All results below come from a machine-learned surrogate that estimates what the named method would give; none is a calculation or measurement. Some random noise has been added.

ML-estimated r2SCAN+rVV10 predicts the separation energy per unit area (after relaxation, impurity kept on the side that minimizes the energy) for the In (101)/Ni2Si (210) interface after the addition of C at 1.33 monolayer coverage (remark: this method has passed no lab check, and failed one on pairs that react) to be 1.1 J/m2.
Within ML-estimated hybrid DFT (HSE06), the binding energy (positive if they attract) (between neutral defects) for a complex of interstitial chlorine and molybdenum replacing cerium (Cl_i–Mo_Ce) in fluorite ceric oxide comes to 0.9 eV.
The ML-estimated hybrid DFT (HSE06) value of the pair binding energy for neutral defects (positive if bound) for Cd on Zn's site next to interstitial Ag in zinc-blende ZnS (F-43m) is 0.9 eV.
Note on an interface between CoSi2 (fluorite type) and Si (111) containing the Li interstitial (remark: an idealized interface): interfacial segregation energy with ML-estimated DFT (r2SCAN) is -0.5 eV.
ML-estimated DFT (r2SCAN) puts the best-site segregation energy (interface minus semiconductor interior) for the ZrGe (FeB type)/Si (100) interface with one Hf atom in an interstitial position (remark: an idealized interface) at about -3.0 eV.
